# Learned estimates of DFT results for real and hypothetical materials (not calculations)

RhAsS (#198) by ML-hybrid DFT (HSE06) -> electronic permittivity 14.8
Zn(IO3)2 (zinc iodate) (#4), (201) surface plane by ML-DFT (r2SCAN) -> surface energy 0.47 J/m2
Cs3RbSnPbO6 (P-1) by ML-r²SCAN+U -> energy of formation -1.57 eV/atom
AgH3C5O3Sc (#2), Ag vacancy hopping, ion charge: 1, path: the easiest by ML-r²SCAN on a learned potential's paths -> migration barrier 0.87 eV
CuPd(110) on PdSi(111) (MnP structure) by ML-r²SCAN+rVV10 (remark: this method failed a lab check) -> work of separation 3.30 J/m²
BaFe2Te4O12 (#1) by ML-r²SCAN+U -> mean electron mass 24.9 m_e
ordered Mg0.4Cd0.6Se (#119), Ge at the Mg position (GeMg) by ML-hybrid DFT (HSE06) (remark: further charges may be stable) -> transition level above valence band (+1/0) 1.22 eV
As6O6S2 (#2) by ML-DFT (r2SCAN) -> electronic permittivity by r2SCAN 4.44
F-43m ZnTe(111)B on P21/c XeF4(100) by ML-r²SCAN+rVV10 with HSE06 band edges -> valence offset (film less substrate) 2.90 eV
Ta5Al4Sn6As10Ir5 (F222) by ML-DFT (r2SCAN) -> estimated band gap 0.17 eV
Sn6Ag3Zn3PuAs12P (#82) by ML-DFT (r2SCAN) -> bulk modulus 60 GPa
PtRhSr6 (#76) by ML-DFT (r2SCAN) -> shear modulus 12.5 GPa